formula & symmetry & theory & universal anisotropy index \\
\hline
AgCu5 & Cmmm & ML-r²SCAN & 2.4 \\
Hf6Nb3AlGa2 & Pmc21 & ML-r²SCAN & 0.7 \\
ZnMn2S4 & Fd-3m & ML-r²SCAN & 4 \\
VW5Fe4 & P4/mmm & ML-r²SCAN & 0.3 \\
S2H6NI2 & P-1 & ML-r2SCAN+rVV10 & 2.2 \\
NaBa4SbO7 & P63mc & ML-r²SCAN & 0.11 \\
ScAg5Ga2 & P4/mmm & ML-r²SCAN & 4 \\
CoNi7Ga8 & P-1 & ML-r²SCAN & 0.9 \\
Ca2La3N4 & C2/m & ML-r²SCAN & 0.26 \\
Th10Si15Ge10Pd6Rh9 & P3m1 & ML-r²SCAN & 0.08 \\
MnPdHg & Cc & ML-r²SCAN & 1.5 \\
BaYCoMnO5 & Pm & ML-r2SCAN+rVV10 & 0.6 \\
CsGeICl2 & Cm & ML-r2SCAN+rVV10 & 1.5 \\
Ce2ScZrAs4 & P2/m & ML-r²SCAN & 0.8 \\
Ti4AlTe2 & I4/m & ML-r²SCAN & 1.0 \\
AuBi3P2 & I4/mmm & ML-r²SCAN & 3 \\
Au4Sn3Sb & I4/mmm & ML-r²SCAN & 10 \\
Co3IrCu2Al3 & P-62m & ML-r²SCAN & 0.8 \\
C10H8Cl2O2 & P21 & ML-r2SCAN+rVV10 & 2.4 \\
Mo5Fe3 & P4/mmm & ML-r²SCAN & 0.3 \\
RbAg2Se2 & P4/mmm & ML-r²SCAN & 1.0 \\
La2Ta9Mn2Al9Re2 & P4/nmm & ML-r²SCAN & 0.4 \\
Sc4Pt3Ta16 & P4/mmm & ML-r²SCAN & 0.16 \\
RhPtCoZn & F-43m & ML-r²SCAN & 2.6 \\